Predictions of a model fitted to DFT for materials that may not exist (not simulated directly)

Calculations on Sr3Te2S (No. 164) with ML-r2SCAN yield a r2SCAN band gap without spin-orbit coupling of 2.00 eV.
Calculations on Ba2Sr2GePdO8 (No. 99) with ML-r2SCAN yield a r2SCAN band gap without spin-orbit coupling of 0.27 eV.
Calculations on Cu2SiO3 (No. 176) with ML-r2SCAN yield a r2SCAN band gap without spin-orbit coupling of 1.42 eV.
Calculations on Cs4Cd2Br7F (No. 157) with ML-r2SCAN yield a r2SCAN band gap without spin-orbit coupling of 3.58 eV.
Calculations on C15H15FN4O2Se2 (No. 2) with ML-r2SCAN yield a r2SCAN band gap without spin-orbit coupling of 2.57 eV.
Calculations on CsInH (No. 11) with ML-r2SCAN yield a r2SCAN band gap without spin-orbit coupling of 0.56 eV.
With ML-r2SCAN, we obtain for ScNbO4 (No. 30) a r2SCAN band gap without spin-orbit coupling of 3.77 eV.
With ML-r2SCAN, we obtain for SrMg2Al2N4 (No. 83) a r2SCAN band gap without spin-orbit coupling of 2.96 eV.
With ML-r2SCAN, we obtain for NaP4Br11 (No. 51) a r2SCAN band gap without spin-orbit coupling of 2.33 eV.
Calculations on Cs3KGaSb2As (P21/m) with ML-r2SCAN yield a r2SCAN band gap without spin-orbit coupling of 0.93 eV.
Calculations on C16H8F4Ag2 (No. 15) with ML-r2SCAN yield a r2SCAN band gap without spin-orbit coupling of 2.89 eV.
With ML-r2SCAN, we obtain for Li3AsO(HF2)F5 (C2/c) a r2SCAN band gap without spin-orbit coupling of 5.57 eV.